A fitted model's guesses for materials that may not exist (not first-principles results)

compound, space group, theory, mean linear thermal expansion at 300 K by r2SCAN [10⁻⁶/K]
cubic FeNi, Pm3̄m, "ML-r2SCAN, quasi-harmonic to first order", 11.3